Machine-learning estimates, not calculations

| Compound | Method | Remark | Work of separation [J/m²] |
|---|---|---|---|
| RbCl(100) (Fm3̄m) covered by K₂UO₄(001) (I4/mmm) | ML-estimated r²SCAN+rVV10 | - | 0.23 |
| SrF₂(110) (Fm3̄m) covered by Mg₃NF₃(100) (Pm3̄m) | ML-estimated r²SCAN+rVV10 | - | 0.89 |
| CaAg(111) (Cmcm) covered by Pb(100) (Fm3̄m) | ML-estimated r²SCAN+rVV10 | - | 1.18 |
| P63/mmc BN(0001) on Pnma Ca2SiO4(110) | ML-estimated r²SCAN+rVV10 | - | 0.28 |
| ZnSe(110) (F4̄3m) covered by ThRh₃(100) (Pm3̄m) | ML-estimated r²SCAN+rVV10 | this method failed a lab check: work of separation | 2.43 |
| R-3m Sb2Te3(0001) on P-3m1 SrMg2Sb2(0001) | ML-estimated r²SCAN+rVV10 | - | 0.38 |
| I4/mcm TlSe(100) on R-3m RbSmO2(10-14) | ML-estimated r²SCAN+rVV10 | - | 0.74 |
| P63/mmc AlTi4N3(0001) on Pbcn W2C(010) | ML-estimated r²SCAN+rVV10 | - | 5.39 |
| CuInO₂(112̄0) (R3̄m) covered by PdAs₂(110) (Pa3̄) | ML-estimated r²SCAN+rVV10 | this method failed a lab check: work of separation | 1.15 |
| Mo₂C(010) (Pbcn) covered by Rh(111) (Fm3̄m) | ML-estimated r²SCAN+rVV10 | - | 5.2 |
| ZrO₂(001) (P4₂/nmc) covered by InP(100) (F4̄3m) | ML-estimated r²SCAN+rVV10 | - | 0.59 |
| I41/amd YSi2(001) on Pm-3m ScPt(110) | ML-estimated r²SCAN+rVV10 | - | 2.35 |
| Ce(111)/ZnAl₂O₄(001) | ML-estimated r²SCAN+rVV10 | this method failed a lab check: a work of adhesion's change between two substrates | 1.9 |
| I4/mmm Ba2ZrO4(110) on Pnma SrZnO2(001) | ML-estimated r²SCAN+rVV10 | - | 1.43 |
| Nb₂GaC(0001) (P6₃/mmc) covered by Zr₃Te(100) (I4̄) | ML-estimated r²SCAN+rVV10 | - | 3.33 |
| InGaN₂(010) (Pmc2₁) [wurtzite (10-10)] covered by Ta₂GaC(0001) (P6₃/mmc) | ML-estimated r²SCAN+rVV10 | this method failed a lab check: work of separation | 3.3 |
| ScSi(001) (Cmcm) covered by Hf₃Si₂(111) (P4/mbm) | ML-estimated r²SCAN+rVV10 | - | 2.86 |
| Ca(001)/PdSi(011) | ML-estimated r²SCAN+rVV10 | this method has passed no lab check, and failed one on pairs that react | 2.35 |
| P63/mmc Os(0001) on Im-3m Fe(110) | ML-estimated r²SCAN+rVV10 | - | 5.79 |
| C2/m As2Te3(100) on P4/nmm SrHCl(001) | ML-estimated r²SCAN+rVV10 | - | 0.16 |
| BAs(110) (F4̄3m) covered by ZnPtF₆(011̄2) (R3̄) | ML-estimated r²SCAN+rVV10 | - | 1.06 |
| KLaTe₂(011̄2) (R3̄m) covered by Co(101̄0) (P6₃/mmc) | ML-estimated r²SCAN+rVV10 | this method failed a lab check: work of separation | 1.35 |
| LuPd(111) (Pm3̄m) covered by Be(0001) (P6₃/mmc) | ML-estimated r²SCAN+rVV10 | - | 2.96 |
| Nb₂Se₉(001) (P1̄) covered by Ba₂Nb₅O₉(001) (P4/mmm) | ML-estimated r²SCAN+rVV10 | this method failed a lab check: work of separation | 1.28 |